# Output of a DFT surrogate for materials that may not exist (not calculations)

ML-r²SCAN run on Ba4Sr4CdAs6 (P1) finished: lattice contribution to the thermal conductivity at room temperature (directional average, single isotope per element, r2SCAN + BTE) = 0.89 W/(m·K)
ML-r2SCAN+rVV10 run on ML ZrSe3/NbN (100) interface finished: W_ad (unrelaxed) = 2.18 J m⁻²
ML-r²SCAN run on FeGaSi2 (010) surface (Cmcm) finished: work function φ = 4.59 eV
ML-r2SCAN with HSE06 band edges run on Y3BS6 (Cmc2_1), magnesium incorporated on the yttrium sublattice (remark: further charges may be stable) finished: (+/0) defect level above the top of the valence band = 0.52 eV
an ML model of a learned potential run on amorphous Bi37S8Se55 finished: specific mass = 5.14 g/cm3
ML-r2SCAN+rVV10 run on ScSnSe3 (R-3) finished: incompressibility = 35.4 GPa
ML-HSE run on Ru4Ga4La4Si (Cmce) finished: estimated bandgap energy = 0.00 eV
ML-r2SCAN+rVV10 run on C5H3CoP8NaO2 (C2/c) finished: electron effective mass m* = 8.9 m0